Rough figures, taken from calculations and perturbed at random.

For Mg on Hf's site in HfO2 (Pca21), the approximate HSE06 metastable transition level ε(-/2-) measured down from the CBM is 5.1 eV.
If you need the metastable transition level ε(0/-) measured down from the CBM for a defect pair of substitutional strontium on the hafnium site and substitutional tin on the hafnium site in baddeleyite-type HfO₂ (remark: the host may rearrange around Sn_Hf–Sr_Hf(0)), approximate HSE06 gives about 4.15 eV.
For a system consisting of a defect pair of substitutional nitrogen on the oxygen site and substitutional fluorine on the oxygen site in monoclinic ZrO₂, the approximate HSE06 metastable transition level ε(3+/2+) measured down from the CBM is about 3.15 eV.
For a system consisting of a defect pair of an oxygen monovacancy and substitutional nitrogen on the oxygen site in Ga1 In1 O4 Zn1 (P2/m, an ordered alloy) (remark: N_O–v_O(+6) may not be converged), the approximate HSE06 metastable transition level ε(6+/5+) measured down from the CBM is 2.42 eV.
What does approximate HSE06 give for the metastable transition level ε(+/0) measured down from the CBM of a defect pair of substitutional fluorine on the oxygen site and substitutional fluorine on the oxygen site in zircon (ZrSiO₄) (remark: F_O–F_O(0) has rearranged away from the named sites; the host may rearrange around F_O–F_O(0))? about 1.4 eV.
[approximate HSE06] The metastable transition level ε(-/2-) measured down from the CBM for Hf on Si's site next to S on O's site in α-quartz SiO2 (P3221) (remark: some electrons of Hf_Si–S_O(-2) may be the host's own; the host may rearrange around Hf_Si–S_O(-2)) is about 0.77 eV.
The approximate HSE06 result for the metastable transition level ε(3+/2+) measured down from the CBM of Ag on Zn's site next to S on O's site in wurtzite ZnO (P63mc) is 0.9 eV.
The approximate HSE06 functional places the metastable transition level ε(3-/4-) measured down from the CBM for a defect pair of substitutional tin on the hafnium site and substitutional barium on the hafnium site in monoclinic HfO₂ (P2₁/c) (remark: some electrons of Ba_Hf–Sn_Hf(-4) may be the host's own; the host may rearrange around Ba_Hf–Sn_Hf(-4)) at about 0.99 eV.
The approximate HSE06 result for the metastable transition level ε(+/0) measured down from the CBM of Zn on Ga's site next to a vacancy of P in zinc-blende GaP (F-43m) is about 1.46 eV.
Note on P on Si's site next to interstitial F in zinc-blende SiGe (F-43m, an ordered alloy) (remark: P_Si–F_i(+2) can rearrange into a lower defect): metastable transition level ε(2+/+) measured down from the CBM with approximate HSE06 is about 0.50 eV.
For the metastable transition level ε(5+/4+) measured down from the CBM for a defect pair of substitutional carbon on the oxygen site and substitutional carbon on the oxygen site in baddeleyite-type HfO₂ (remark: C_O–C_O(+4) has rearranged away from the named sites; a level of C_O–C_O may be missing), the approximate HSE06 value is 4.64 eV.
Evaluating the metastable transition level ε(-/2-) measured down from the CBM for Ca on La's site next to interstitial H in rhombohedral LaAlO3 (R-3c) with approximate HSE06 gives 1.3 eV.
Our approximate HSE06 estimate of the metastable transition level ε(+/0) measured down from the CBM for F on O's site next to F on O's site in rutile TiO2 (P42/mnm) (remark: sensitive to the host's soft mode) is 0.11 eV.
When a silicon monovacancy in quartz (SiO₂) (P3₂21) (remark: the host may rearrange around v_Si(-2)) is treated with approximate HSE06, the metastable transition level ε(-/2-) measured down from the CBM is 3.7 eV.
Approximate HSE06 puts the metastable transition level ε(+/0) measured down from the CBM for Al on Mg's site next to interstitial H in MgO (Fm-3m) at about 2.42 eV.
With the approximate HSE06 functional, the metastable transition level ε(5-/6-) measured down from the CBM for a vacancy of Hf next to a vacancy of O in HfZrO4 (Pc, an ordered alloy) (remark: v_Hf–v_O(-6) may not be converged) works out to 0.05 eV.
Applied to C on O's site next to Si on Hf's site in monoclinic HfO2 (P21/c) (remark: C_O–Si_Hf(+6) has rearranged away from the named sites; C_O–Si_Hf(+6) may not be converged), approximate HSE06 gives the metastable transition level ε(6+/5+) measured down from the CBM as 3.4 eV.
